# Output of a DFT surrogate for materials that may not exist (not simulated directly)

Task: estimate the ML-r2SCAN result for Pt1 Rh1 Si2 (space group Pmm2).
Answer: formation energy -0.75 eV per atom

Q: What does ML-r2SCAN+rVV10 give for Se7H19Cl2N3OPtS (space group Cc)?
A: The formation energy is -0.42 eV per atom.

Q: What does ML-r2SCAN give for Cl3 O11 Tb3 Ti3 Zr1 (space group Pm)?
A: The formation energy is -3.43 eV per atom.

Task: estimate the ML-r2SCAN result for V3Sr3Mn4Cr2O18 (space group P321).
Answer: formation energy -2.61 eV per atom